Task: estimate the ML-r²SCAN+rVV10 result for orthorhombic Li2SnBr6 [C222].
Answer: elastic constant (C11) 27 GPa

Task: estimate the ML-r²SCAN+rVV10 result for triclinic C8H12F6N4O6S2Zn [P-1].
Answer: longitudinal sound speed 3.53 km/s

Task: estimate the ML-r²SCAN result for orthorhombic Pt3Mg2In [Pmmn].
Answer: resistivity times mean free path 12.7 ×10⁻¹⁶ Ω m²

Task: estimate the ML-r²SCAN result for PdSn4Ga [I41/amd].
Answer: reflectance (650 nm) 75.8 %

Q: What does ML-r²SCAN+rVV10 and r²SCAN give for monoclinic SrAgBiO3 [P21/m]?
A: The electron polaron binding is 105 meV.

Task: estimate the ML-r²SCAN result for tetragonal AcNbTe4 [I41/a].
Answer: r2SCAN gap without the coupling 0.74 eV

Q: What does ML-r²SCAN+U shifted to the HSE06 gap give for Sr4FeNbO8 [C2/m]?
A: The refractive index at 589 nm is 2.07.

Q: What does ML-r²SCAN+rVV10 give for non-crystalline Ba-Hf-B-O-N (cation ratio Ba:Hf:B = 42:35:23, N/(N+O) = 0.56) (remark: a learned potential made the glass)?
A: The mean coordination of the cations is 5.25.

Task: estimate the ML-r²SCAN result for Mg2ZnSb2 [P3m1].
Answer: largest shear d 55 pC/N

Q: What does ML-r²SCAN+rVV10 with HSE06 band edges give for P21/m Ta2Se3(10-1) on R-3 Zn2SiO4(21-31) (remark: this method failed a lab check)?
A: The hole barrier is 3.29 eV.

Q: What does ML-r²SCAN shifted to the HSE06 gap give for trigonal Rb3NaZn2F8 [P-3m1]?
A: The predicted onset above band gap is 0.136 eV.

Q: What does ML-r²SCAN+rVV10 give for non-crystalline SiLaOx (Si:La = 59:41) (remark: a learned potential made the glass)?
A: The mean coordination of the cations is 5.33.